Surrogate-model predictions

monoclinic HfO2, Al on Hf's site next to P on Hf's site / ML-estimated HSE06 / fixed-charge binding energy for Al_Hf(-1) + P_Hf(+1) → Al_Hf–P_Hf(0): 0.78 eV
HfZrO4 (space group Pc), Mg_Zr-V_Zr complex, an ordered alloy / surrogate HSE06 / binding energy of the complex formed via Mg_Zr(-2) + v_Zr(-4) → Mg_Zr–v_Zr(-6): -0.88 eV